Machine-learning estimates, not calculations

{"formula": "theta-Al2O3", "sg": "C2/m", "case": "Cu_i defect and one W atom in place of a host Al atom on neighbouring sites", "xc": "ML-HSE06", "association energy for W_Al(-1) + Cu_i(+1) → W_Al–Cu_i(0) [eV]": 1.62}
{"formula": "4H-SiC", "case": "In_Si-V_C pair", "xc": "surrogate HSE06", "association energy for In_Si(-1) + v_C(+2) → In_Si–v_C(+1) [eV]": 2.55}
{"formula": "HfZrO4", "sg": "Pc", "case": "strontium substituting for hafnium next to tungsten in place of one hafnium atom, an ordered alloy", "xc": "ML-HSE06", "remark": "shallow levels aren't counted", "transition level above valence band (-1/-2) [eV]": 3.86}
{"formula": "monoclinic HfO2", "sg": "P21/c", "case": "complex of Fe on the Hf site and a H_i interstitial", "xc": "ML-HSE06", "remark": "shallow levels aren't counted", "-1/-3 level, VBM-referenced [eV]": 4.77}
{"formula": "quartz (SiO2)", "sg": "P3221", "case": "Ge on Si's site next to interstitial Cu", "xc": "surrogate HSE06", "binding energy for all-neutral constituents [eV]": 1.27}
{"formula": "diamond cubic Si", "sg": "Fd-3m", "case": "interstitial Mn atom next to the Sn-on-Si substitution", "xc": "ML-predicted HSE06", "remark": "shallow levels aren't counted", "thermodynamic charge transition level (+1/0) from the valence band [eV]": 1.03}